Estimated by a model fitted to DFT

At the ML-estimated r²SCAN+rVV10 level, Ti(0001) on SrMg₂As₂(0001) (remark: this method failed a lab check: work of separation) shows a work of separation of 1.77 J/m². At the ML-estimated r²SCAN+rVV10 level, WTe₂(001) on Co₂B(211) shows a work of separation of 1.26 J/m².